the GaSb–In₀.₃₇₅Al₀.₆₂₅As₀.₆₈₇₅Sb₀.₃₁₂₅ heterointerface, coherently strained to (110)-oriented AlAs was studied in ML-HSE06 with spin–orbit coupling (remark: this method failed a lab check), where its band offset CBM(second layer) − CBM(first layer) equals 0.04 eV.

Within ML-r2SCAN with HSE06 band edges, a Sn-on-N substitution in BeSiN₂ [Cm, monoclinic] (remark: further charges may be stable) is found to have a charge-state transition level (0/+) referenced to the VBM of 2.79 eV.

amorphous Al67Zn25Zr8 oxide was studied in ML-r2SCAN with HSE06's shift (remark: a learned potential made the glass; this method failed a lab check), where its estimated band gap energy by the Tauc method equals 4.81 eV.

glassy Si₀.₅₇Na₀.₄₃O₁.₁₂N₀.₁₅ was studied in ML-r2SCAN with HSE06's shift (remark: a learned potential made the glass; this method failed a lab check), where its estimated band gap energy by the Tauc method equals 5.28 eV.

Within ML-PBEsol, the (11-24) surface of V3WN4 [P-6m2] is found to have an electron work function of 4.14 eV.

Sc2NbVO6 [P63/mmc] was studied in ML-HSE06, where its ε_inf equals 6.03.

the Na₂OsF₇(221) surface [C2/m, monoclinic] was studied in ML-r2SCAN+rVV10, where its surface energy per unit area equals 0.29 J/m².

YCoWO₆ [Pna2₁, orthorhombic] was studied in ML-r2SCAN+rVV10, where its heat of formation equals -2.56 eV per atom.